Estimates for ideal, clean interfaces

Calculations on the perovskite PrScO<sub>3</sub>(001)/tetragonal TmOI(001) interface with ML-r2SCAN+rVV10 yield a work of separation of 0.65 J/m². With ML-r2SCAN+rVV10, we obtain for the CsCl-type YbIn(111)/rhombohedral As(0001) interface a work of separation of 1.08 J/m². Calculations on the cubic SrMg(111)/perovskite KMgH<sub>3</sub>(110) interface with ML-r2SCAN+rVV10 (remark: this method failed a lab check: work of separation) yield a work of separation of 0.71 J/m². Calculations on the hexagonal Mg(0001)/cubic ZnSe(100) interface with ML-r2SCAN+rVV10 (remark: this method failed a lab check: work of separation) yield a work of separation of 0.7 J/m². Calculations on HfN(001) with a Ce(001) overlayer with ML-r2SCAN+rVV10 (remark: this method has passed no lab check, and failed one on pairs that react) yield a work of separation of 2.4 J/m². Calculations on the tetragonal AgAlS<sub>2</sub>(110)/cubic NaF(100) interface with ML-r2SCAN+rVV10 yield a work of separation of 0.41 J/m². Calculations on LiGaO<sub>2</sub>(100) with a Sr(111) overlayer with ML-r2SCAN+rVV10 (remark: this method failed a lab check: a work of adhesion's change between two substrates) yield a work of separation of 2.27 J/m². Calculations on the fcc Rh(110)/tetragonal YSi<sub>2</sub>(101) interface with ML-r2SCAN+rVV10 yield a work of separation of 5.36 J/m². Calculations on TiN(001) with a Cu<sub>3</sub>Au(111) overlayer with ML-r2SCAN+rVV10 (remark: this method has passed no lab check, and failed one on pairs that react) yield a work of separation of 1.78 J/m². Calculations on the orthorhombic Sb<sub>2</sub>S<sub>3</sub>(100)/cubic LaN(100) interface with ML-r2SCAN+rVV10 yield a work of separation of 0.67 J/m². Calculations on the cubic Cu<sub>3</sub>Au(110)/D03 LaMg<sub>3</sub>(111) interface with ML-r2SCAN+rVV10 yield a work of separation of 2.92 J/m². With ML-r2SCAN+rVV10, we obtain for the cubic NiAl(110)/cubic CsPbBr<sub>3</sub>(100) interface (remark: this method failed a lab check: work of separation) a work of separation of 0.52 J/m². Calculations on the orthorhombic RuB<sub>2</sub>(100)/body-centered tetragonal In(001) interface with ML-r2SCAN+rVV10 yield a work of separation of 2.05 J/m². Calculations on I41md NbP(001) on P63/mmc CuScO2(10-10) with ML-r2SCAN+rVV10 (remark: this method failed a lab check: work of separation) yield a work of separation of 2.4 J/m². Calculations on the cubic HoTl(110)/hexagonal ScB<sub>2</sub>(10-11) interface with ML-r2SCAN+rVV10 yield a work of separation of 2.39 J/m². Calculations on the trigonal SnSe<sub>2</sub>(0001)/cubic CaTe(100) interface with ML-r2SCAN+rVV10 yield a work of separation of 0.31 J/m².